Estimates from a network trained on simulations for real and hypothetical materials (not simulated directly).

Calculations on Mg3Pt4B2 [P2/m] with ML-r²SCAN yield a universal elastic anisotropy index of 1.15.
With ML-r²SCAN, we obtain for HfFeCu2 [P21] a universal elastic anisotropy index of 0.46.
With ML-r²SCAN, we obtain for SrLaO2F [P21/m] a universal elastic anisotropy index of 4.0.
Calculations on CaIn2Sb2 [P63/mmc] with ML-r2SCAN+rVV10 yield a universal elastic anisotropy index of 0.29.
With ML-r2SCAN+rVV10, we obtain for C15H8OCl4 [P1] a universal elastic anisotropy index of 3.2.
With ML-r2SCAN+rVV10, we obtain for KBaCu2Te4 [I4mm] a universal elastic anisotropy index of 0.66.
Calculations on La2Ta6VCu3Pd7 [P-4m2] with ML-r²SCAN yield a universal elastic anisotropy index of 0.70.
With ML-r²SCAN, we obtain for Sc4AuZn3 [P4/mmm] a universal elastic anisotropy index of 1.12.